Crystal  Space group  Case  Theory  Remark  E_vac − E_VBM [eV]
NaSbTe2(10-14) slab  No. 166  -  ML-r²SCAN+rVV10  -  4.73
VAuNa2Se4(1 0 0) slab  No. 70  -  ML-r²SCAN+rVV10  -  4.93
Mn2SbI(0001) slab  No. 166  -  ML-r2SCAN meta-GGA  -  4.71
iridium triarsenide (IrAs3)  No. 14  (1 0 -2) facet  ML-r²SCAN+rVV10  -  5.16
Sn2Cu3In3Cd4Se12(1 1 0) slab  No. 2  -  ML-r²SCAN+D4  -  5.20
iron(III) oxyfluoride (FeOF)  No. 84  (1 0 1) facet  ML-r2SCAN meta-GGA  -  7.10
MoTmO4Br(0 0 1) slab  No. 12  -  ML-r2SCAN meta-GGA  4f levels left out  7.85
CdRhCsH6(11-22) slab  No. 149  -  ML-r²SCAN+rVV10  -  4.88
Ga4NaK3O8(1 0 1) slab  No. 4  -  ML-r2SCAN meta-GGA  -  4.45
Ni2CuO3(1 0 -1) slab  No. 12  -  ML-r²SCAN+U  -  5.01
Si4Te2S3O3(1 0 2) slab  No. 4  -  ML-r2SCAN meta-GGA  -  5.82
Gd2GeI2  P-3m1  (0001) surface  ML-r²SCAN+rVV10  -  4.75
In3Tl5F14(1 0 3) slab  No. 128  -  ML-r2SCAN meta-GGA  -  6.88
TcGd2O5(1 1 0) slab  No. 85  -  ML-r2SCAN meta-GGA  -  4.12
iron(III) arsenate (FeAsO4)  No. 14  (1 1 -1) facet  ML-r²SCAN+U  -  8.19
KMg11BiNb3O16  Cm  (010) surface  ML-r2SCAN meta-GGA  -  2.51
Ga4HgAs4S(1 3 2) slab  No. 82  -  ML-r²SCAN+rVV10  -  5.35
Sn3In10Zn3Mg2P20(1 0 0) slab  No. 111  -  ML-r2SCAN meta-GGA  -  5.13
Zr2CN4(10-11) slab  No. 164  -  ML-r2SCAN meta-GGA  -  5.68
CaLaAgTe2S  Pnma  (011) surface  ML-r2SCAN meta-GGA  -  5.24
RuY3O6(11-23) slab  No. 148  -  ML-r2SCAN meta-GGA  -  3.78
Li7YZr2N6  P-31m  (20-21) surface  ML-r2SCAN meta-GGA  -  3.09
iron mononitride (FeN)  No. 2  (1 2 1) facet  ML-r²SCAN+U+rVV10  -  4.94
RbSiON(1 0 0) slab  No. 19  -  ML-r2SCAN meta-GGA  -  2.70
cadmium zirconate (CdZrO3)  No. 62  (1 2 0) facet  ML-r2SCAN meta-GGA  -  6.29
CuP4Pt6Se2S8(0 1 0) slab  No. 1  -  ML-r2SCAN meta-GGA  -  5.52
Bi3As5O12(0 1 1) slab  No. 1  -  ML-r2SCAN meta-GGA  -  5.73
Sn2Sr6O9Se(1 1 0) slab  No. 225  -  ML-r2SCAN meta-GGA  -  3.77
WTa2Na8Se12(1 1 1) slab  No. 9  -  ML-r²SCAN+rVV10  -  4.76
RuLuO4(1 1 2) slab  No. 141  -  ML-r2SCAN meta-GGA  -  5.93
Mg3Y6O2N2H2S6(1 -2 2) slab  No. 2  -  ML-r2SCAN meta-GGA  -  5.06
Sn7AgTl5LiCs7(1 1 -1) slab  No. 8  -  ML-r2SCAN meta-GGA  -  2.58